Surrogate-model predictions for materials that may not exist (not calculations)

With ML-QSGW, we obtain for cadmium zinc sulfide (CdZn$_2$S$_3$) [Cmc2$_1$, #36] an estimated band gap of 3.92 eV.
With ML-HSE06 hybrid DFT, we obtain for silver beryllium iron fluoride (AgBeFeF$_6$) [P$\bar{3}$1c, #163] an electronic permittivity of 2.34.
Calculations on Si$_{0.63}$Al$_{0.22}$La$_{0.15}$O$_{1.81}$ glass with ML-r2SCAN meta-GGA (remark: a learned potential made the glass) yield a formation energy of -3.09 eV/atom.
With ML-r2SCAN meta-GGA, we obtain for a CsMn(SeO$_4$)$_2$(112) slab [C2/m, #12] a surface energy of 0.25 J/m².